Estimated by a model fitted to DFT

## monoclinic HfO2 (P21/c), interstitial Li atom with Hf substituting for O as its nearest neighbour
surrogate HSE06 results
binding energy (Fermi level at the conduction band's bottom): 0.7 eV

## 4H-SiC, F on C's site next to interstitial C
surrogate HSE06 results
binding energy (positive if they attract) (between neutral defects): 4.99 eV

## θ-Al2O3, Cl on O's site next to interstitial F
estimated HSE06 results
neutral-state association energy: 6.18 eV

## β-Ga2O3, Zn_Ga substitutional defect directly beside substitutional Mo on the Ga site
ML-HSE06 results
binding energy (positive if they attract) (Mo_Ga(+2) + Zn_Ga(-1) → Mo_Ga–Zn_Ga(+1)): 0.92 eV